Estimates, from a fitted model

ML-estimated band gap [electron-volts]
zinc tetraphosphide 1.12
Ag3OBr0.1I0.9 (space group #221) 1.24
InSb0.99N0.01 0.13
Pr2Pb2S5 1.43
Na0.94K0.06ErTe2 2.23
SrCu(OH)4·H2O (space group #13) 3.25
W2Sc3Er3O15 3.65
SnRb2P2Se6 2.01